Surrogate-model predictions

Calculations on a complex of a Cd_Ga substitution and a Mn_i interstitial in In0.5Ga0.5As, with In and Ga in alternate (001) planes (the real alloy is mostly random) with ML-estimated HSE06 yield a binding energy (positive if they attract) (Cd_Ga(-1) + Mn_i(+1) → Cd_Ga–Mn_i(0)) of 0.53 eV.
Calculations on a Li_i interstitial beside a Li_i interstitial in alpha-quartz SiO2 with ML-predicted HSE06 yield a stabilization energy of the pair in Li_i(-1) + Li_i(+1) → Li_i–Li_i(0) of 2.42 eV.
With ML-estimated HSE06, we obtain for interstitial O beside an extra, interstitial Co atom in β-Ga2O3 a binding energy (attraction positive) for Co_i(+1) + O_i(0) → Co_i–O_i(+1) of 0.59 eV.
With ML-predicted HSE06, we obtain for the nearest-neighbour configuration of one Cr atom in an interstitial position and the P vacancy in cubic GaP (remark: shallow levels aren't counted) an energy of the +2/+1 transition above the valence band top of 0.28 eV.
With ML-HSE06, we obtain for As on N's site next to Si on Al's site in wurtzite AlN [P63mc] (remark: shallow levels aren't counted) an energy of the +3/+2 transition above the valence band top of 0.07 eV.
With ML-HSE06, we obtain for Ca at a Hf site paired with substitutional F on the O sublattice in polar orthorhombic HfO2 a defect-pair binding energy for Ca_Hf(-2) + F_O(+1) → Ca_Hf–F_O(-1) of 0.85 eV.
With surrogate HSE06, we obtain for a complex of a Sn_Mg substitution and a Li_i interstitial in rock-salt MgO a binding energy for all-neutral constituents of 0.82 eV.
Calculations on a Ga_In substitution next to Si in place of one In atom in zinc-blende InP with ML-HSE06 yield a reaction energy gain for Ga_In(0) + Si_In(+1) → Ga_In–Si_In(+1) of -0.04 eV.
With ML-HSE06, we obtain for As on the C sublattice and a single N interstitial side by side in C [Fd-3m] (remark: shallow levels aren't counted) a transition level above valence band (+2/+1) of 0.45 eV.
Calculations on the 1NN complex of an interstitial Cl atom with N substituting for O in anatase TiO2 with surrogate HSE06 (remark: shallow levels aren't counted) yield a 0/-1 charge-state transition energy above the VBM of 3.01 eV.
Calculations on the first-neighbour pair formed by one Te atom in place of a host O atom and Zn occupying one Sn site in tetragonal rutile SnO2 with surrogate HSE06 (remark: shallow levels aren't counted) yield a E(+2/0) − E_VBM of 1.59 eV.
Calculations on the nearest-neighbour configuration of an extra H atom between lattice sites and Sr substituting for Ga in wurtzite GaN [P63mc] with ML-predicted HSE06 yield a binding energy for all-neutral constituents of 4.02 eV.
Calculations on O on C's site next to interstitial Cu in 4H-SiC with surrogate HSE06 (remark: shallow levels aren't counted) yield a ε(+1/0) referenced to the valence band edge of 2.73 eV.
Calculations on Fe on In's site next to Hf on In's site in bixbyite In2O3 with estimated HSE06 (remark: shallow levels aren't counted) yield a transition level below conduction band (+2/+1) of 2.36 eV.
With ML-predicted HSE06, we obtain for the nearest-neighbour configuration of Ni substituting for Ca and Na substituting for Ca in CaF2 [Fm-3m] a binding energy (positive if they attract) (Na_Ca(-1) + Ni_Ca(-2) → Na_Ca–Ni_Ca(-3)) of -0.52 eV.
Calculations on substitutional Ge on the Al site with Cl on the O sublattice as its nearest neighbour in corundum (Al2O3) with ML-HSE06 yield a charge-neutral pair binding energy of 3.87 eV.